## Ag2CdGeS4 in Pmn2_1, #31, substitutional Li impurity at the Cd site (LiCd)
ML-HSE results
remark: further charges may be stable
(0/-1) CTL above the VBM: 0.08 eV

## VSb7O20 in P3c1, #158, substitutional Sc impurity at the Sb site (Sc_Sb)
ML-r²SCAN with HSE06 band edges results
remark: further charges may be stable
(0/-1) CTL above the VBM: 1.16 eV

## ZrMo2N4 in Pbcn, #60, N self-interstitial (N_i)
ML-HSE results
remark: further charges may be stable
(0/-1) CTL above the VBM: 0.31 eV

## ScSbTe3 in Pnma, #62, substitutional In impurity at the Sb site (InSb)
ML-r²SCAN+rVV10 with HSE06 band edges results
remark: further charges may be stable
(0/-1) CTL above the VBM: 0.80 eV

## Ac2O3 (actinium oxide) in P-3m1, #164, Ac self-interstitial (Ac_i)
ML-r²SCAN with HSE06 band edges results
remark: further charges may be stable
(0/-1) CTL above the VBM: 4.83 eV

## Mg3Te2Se in Cc, #9, substitutional N impurity at the Se site (NSe)
ML-HSE results
remark: further charges may be stable
(0/-1) CTL above the VBM: 0.45 eV

## Cs2Te3 in Cmc2_1, #36, substitutional C impurity at the Te site (CTe)
ML-r²SCAN+rVV10 with HSE06 band edges results
remark: further charges may be stable
(0/-1) CTL above the VBM: 1.24 eV

## Y4Si2O7S3 in I4_1/amd, #141, substitutional N impurity at the S site (NS)
ML-HSE results
remark: further charges may be stable
(0/-1) CTL above the VBM: 0.86 eV

## C18H20CuN2O4 in P-1, H vacancy
ML-DD-RSH-CAM results
remark: further charges may be stable
(0/-1) CTL above the VBM: 4.38 eV

## YNiSb in F-43m, Sn on Sb's site
ML-HSE results
remark: further charges may be stable
(0/-1) CTL above the VBM: 0.02 eV

## Ca3Ge4 in P6_3/m, #176, substitutional Al impurity at the Ge site (AlGe)
ML-r²SCAN with HSE06 band edges results
remark: further charges may be stable
(0/-1) CTL above the VBM: 0.34 eV

## Ac2H2TeS in P-3m1, #164, Ac monovacancy (VAc)
ML-HSE results
remark: further charges may be stable
(0/-1) CTL above the VBM: 0.89 eV

## CoAl3O6 in R-3, #148, substitutional In impurity at the Co site (InCo)
ML-r²SCAN with HSE06 band edges results
remark: further charges may be stable
(0/-1) CTL above the VBM: 4.44 eV

## GeS2 (germanium disulfide) in P6_3mc, #186, substitutional N impurity at the Ge site (NGe)
ML-r²SCAN+rVV10 with HSE06 band edges results
remark: further charges may be stable
(0/-1) CTL above the VBM: 1.07 eV

## GdGe39PSe8S31 in P1, #1, substitutional Co impurity at the Se site (CoSe)
ML-r²SCAN+rVV10 with HSE06 band edges results
remark: further charges may be stable
(0/-1) CTL above the VBM: 0.65 eV

## Sr2AuAs in R-3m, #166, Au-on-As antisite (AuAs)
ML-DD-RSH-CAM results
remark: further charges may be stable
(0/-1) CTL above the VBM: 1.06 eV

## ordered Sr0.5Ca0.5S in I4_1/amd, #141, S-on-Sr antisite (SSr)
ML-r²SCAN+rVV10 with HSE06 band edges results
remark: further charges may be stable
(0/-1) CTL above the VBM: 1.97 eV

## BaLa2Si2O7F2 in P-1, #2, O-on-F antisite (OF)
ML-r²SCAN with HSE06 band edges results
remark: further charges may be stable
(0/-1) CTL above the VBM: 1.72 eV

## HfO2 (hafnium oxide) in Pbca, #61, substitutional N impurity at the O site (NO)
ML-HSE results
remark: further charges may be stable
(0/-1) CTL above the VBM: 2.30 eV

## Pr2(HPO3)3·H2O in P2_1/c, #14, substitutional Zr impurity at the Pr site (ZrPr)
ML-r²SCAN with HSE06 band edges results
remark: further charges may be stable; 4f levels left out
(0/-1) CTL above the VBM: 6.60 eV

## BiNbO4 (bismuth niobate) in P-1, #2, H interstitial (H_i)
ML-DD-RSH-CAM results
remark: further charges may be stable
(0/-1) CTL above the VBM: 4.04 eV

## bixbyite lutetium oxide, substitutional F impurity at the O site (FO)
ML-DD-RSH-CAM results
remark: further charges may be stable
(0/-1) CTL above the VBM: 6.71 eV

## PtSnSi22O48 in C2/m, #12, Pt self-interstitial (Pt_i)
ML-HSE results
remark: further charges may be stable
(0/-1) CTL above the VBM: 3.74 eV

## Mg2TiO4 (magnesium orthotitanate) in P4_122, #91, Ti monovacancy (VTi)
ML-r²SCAN with HSE06 band edges results
remark: further charges may be stable
(0/-1) CTL above the VBM: 1.95 eV